Estimates, from a fitted model

Columns: ML-estimated static dielectric constant; ML-estimated compression modulus [GPa]; ML-estimated bandgap [eV]
RbV4FeO12: 12.9 55 1.55
ZrS₀.₆Se₁.₄O₆: 13.4 43 4.90
Ba0.25Sr1.75YNbCe0.016O6.032: 31.2 140 3.92
B2Se3: 6.3 18 2.29
Ga₂ZnO₃N (Fd3̄m, cubic): 10.6 190 3.54
NiSr₂Ge₂O₇ (P4̄2₁m, tetragonal): 9.1 90 3.99
erbium aluminate: 15.6 210 7.85
Nb₃Ce₃C₂N₄O₁₀: 18.1 110 2.42
Al0.71B0.29N: 9.5 230 5.96
Mo₂Mn₃O₇: 16.2 140 1.68
Eu₂Cl₂O: 10.2 46 2.04
S₀.₉₅Se₀.₀₅: 6.1 10 2.56
Ti₄SrMgO₁₀: 29.3 150 3.24
CoO₇Sr₂Ti₂: 24.8 120 2.32
NbLaS₄: 21.1 67 1.53
ZnSiSeO6 (P-31c): 10.1 150 4.89
Ba1.92Nd0.028Pr0.012Ce0.04MgGe2O7: 8.8 80 5.19
Cd₀.₈₅Hg₀.₁₅Se: 11.5 52 1.12
NbTiHoO₆: 25.6 160 3.66
Mn0.007NbV0.006As0.04P0.96O4.022: 14.6 62 2.31
ZrZnAs₂: 23.7 80 0.60
Be₂(CrO₃)(OH)·H₂O: 7.7 110 3.81
NdB₄ClO₈: 6.6 80 6.28
Pr4Ge3O12: 15.2 130 4.78